ML-r2SCAN+rVV10 with HSE06 band edges gives the point defect V(In) in Bi3In5S12 [No. 12] (remark: further charges may be stable) an ε(0/+1) − Ev of 0.83 eV.

ML-r2SCAN meta-GGA predicts that Ta7S9 [No. 150] has a shear modulus G of 78 GPa.

ML-r2SCAN meta-GGA gives the LiZn4RhF12(100) surface [No. 35] a surface energy per unit area of 0.60 J m⁻².

ML-r2SCAN+rVV10 with HSE06 band edges predicts that the BeS(110) (F-43m)/CaP(10-10) (P-62m) interface has an Ev(film) - Ev(substrate) of -2.43 eV.

ML-DFT (PBEsol) predicts that Nb12Sn3Ge [No. 47] has an estimated electronic band gap of 0.00 eV.

ML-HSE06 hybrid DFT predicts that C12H11BrN2O [No. 2] has an estimated electronic band gap of 3.75 eV.

ML-r2SCAN meta-GGA gives Sr5Co2Ag [No. 140] a ΔEf of 0.06 eV per atom.

ML-HSE06 hybrid DFT gives Cu2HgSnTe2Se2 [No. 5] an estimated electronic band gap of 0.31 eV.

ML-r2SCAN meta-GGA predicts that a dilute P impurity in body-centered cubic Ta has an enthalpy of dissolution of the solute from its elemental form of -0.73 eV.

ML-revTPSS predicts that Os3Ge7 [No. 229] has a ΔEf of 0.00 eV per atom.

ML-r2SCAN meta-GGA predicts that Ti3BaO [No. 63] has a shear modulus G of 27.7 GPa.

ML-r2SCAN meta-GGA gives Mg12Zn7NiIr9Au7 [No. 139] an unscreened plasma frequency of 4.53 eV.

ML-r2SCAN with HSE06 band edges predicts that Na on As's site in Na2LiAs [P63/mmc] (remark: further charges may be stable) has an ε(0/+1) − Ev of 0.85 eV.

ML-r2SCAN+rVV10 predicts that the CuScS2(11-20) (P3m1)/Pd7Se2(100) (P21/c) interface (remark: this method failed a lab check) has an ideal work of separation (W_sep) of 1.65 J m⁻².

ML-r2SCAN meta-GGA gives Ga3Ta deposited on a-HfSiO4 (remark: a learned potential made the glass; this method failed a lab check) an effective work function of the metal on the dielectric of 4.32 eV.

an ML model of a dielectric-dependent hybrid+SOC gives the β-(In0.125Ga0.875)2O3–β-(Al0.625Ga0.375)2O3 heterointerface on a (001) β-Al0.5In0.25Ga1.25O3 substrate (remark: this method failed a lab check) an Ec(second layer) - Ec(first layer) of 1.21 eV.

ML-HSE06 hybrid DFT gives Y7Cu3Te12 [P1] an estimated electronic band gap of 1.04 eV.

ML-r2SCAN+rVV10 gives the HfSiO4(110) (I41/amd)/Ba2CaWO6(101) (I4/m) interface (remark: this method failed a lab check) an ideal work of separation (W_sep) of 0.86 J m⁻².

ML-r2SCAN meta-GGA gives the Ca6Ta7N14(0001) surface [No. 176] a surface energy per unit area of 1.34 J m⁻².

ML-r2SCAN meta-GGA predicts that Zn solute in Ag at 600 K has a free energy of grain boundary segregation of -0.14 eV.

ML-r2SCAN meta-GGA gives Ga3Cr deposited on a-ZrO2 (remark: a learned potential made the glass; this method failed a lab check) an effective work function of the metal on the dielectric of 3.92 eV.

ML-r2SCAN meta-GGA predicts that a dilute Si impurity in Pt [No. 194] has an enthalpy of dissolution of the solute from its elemental form of -1.54 eV.

ML-r2SCAN meta-GGA predicts that the Y5Sb(123) surface [No. 71] has a vacuum work function of 3.33 eV.

ML-HSE06 without spin-orbit coupling, over all directions predicts that Cd2Nb2O7 [No. 36] (carriers: electrons) has a CBM effective mass of 0.77 mₑ.